| formula | symmetry | theory | C_abs/V of a small sphere in water (700–1350 nm) [μm²/μm³] |
|---|---|---|---|
| Sr2Mg18Ti2Ir3 | Cmm2 | ML-DFT-r2SCAN | 4.27 |
| La4SiAs2S | F-43m | ML-DFT-r2SCAN | 8.44 |
| Mg3TaPd4Pt | I4/mmm | ML-DFT-r2SCAN | 5.16 |
| Nb8Cr24Re3MoIr12 | R-3m | ML-DFT-r2SCAN | 2.98 |
| V12WAl3 | P-1 | ML-DFT-r2SCAN | 3.77 |
| LaHfFe3Sb2 | I4/mmm | ML-DFT-r2SCAN | 5.95 |
| La3Co4Sn4 | I-43m | ML-DFT-r2SCAN | 4.01 |
| Hf3Ti2Sb3 | P63/mcm | ML-DFT-r2SCAN | 5.44 |